Machine-learning estimates, not calculations

Crystal  Theory  Remark  Interfacial work of separation [J m⁻²]
ScB2(11-20) on top of HgCdTe2(100) [zincblende (110)]  ML-estimated r2SCAN+rVV10  this method failed a lab check: work of separation  1.45
Ca2SiO4(010) on top of Cu2SiS3(010)  ML-estimated r2SCAN+rVV10  -  1.15
TiAl3(001) on top of RuAl(100)  ML-estimated r2SCAN+rVV10  -  5.69
Ba3P4(110) on top of InN(11-20)  ML-estimated r2SCAN+rVV10  -  1.13
CoAl(110) bonded to MgWO4(−111)  ML-estimated r2SCAN+rVV10  this method failed a lab check: a work of adhesion's change between two substrates  1.14
Co(0001) bonded to OsB2(110)  ML-estimated r2SCAN+rVV10  this method has passed no lab check, and failed one on pairs that react  3.93
Pm-3m HoHg(110) on I41/amd YSi2(001)  ML-estimated r2SCAN+rVV10  -  2.13
Pd3S(111) on top of TaAs(001)  ML-estimated r2SCAN+rVV10  -  3.99
Ta3Al2C(110) on top of Mo3Si(110)  ML-estimated r2SCAN+rVV10  -  5.38
Ni(111) on top of InGaSb2(001) [zincblende (100)]  ML-estimated r2SCAN+rVV10  this method failed a lab check: work of separation  2.19
P42/mnm SnO2(110) on Fm-3m NaF(100)  ML-estimated r2SCAN+rVV10  -  0.91
bcc W(111) on top of MnIr(110)  ML-estimated r2SCAN+rVV10  -  5.02
Fm-3m Ac(100) on Pm-3m HoRh(111)  ML-estimated r2SCAN+rVV10  -  2.74
Hf(10-10) on top of SnF3(100)  ML-estimated r2SCAN+rVV10  this method failed a lab check: work of separation  3.22
R-3m NiCl2(0001) on R-3m La2GeI2(0001)  ML-estimated r2SCAN+rVV10  -  0.19
NdCd(111) on top of tetragonal MoO2(101)  ML-estimated r2SCAN+rVV10  -  3.26